1. ErYSeO6 (P312): ML-r²SCAN+rVV10 me* 0.64 m₀
2. monoclinic Ca2Co2As2N (#12): ML-r2SCAN shear modulus G 42.4 GPa
3. NbSbO5 (Cc): ML-r2SCAN predicted band gap 2.90 eV
4. orthorhombic GdHg2As6Ir2 (#71): ML-r2SCAN shear modulus G 41.0 GPa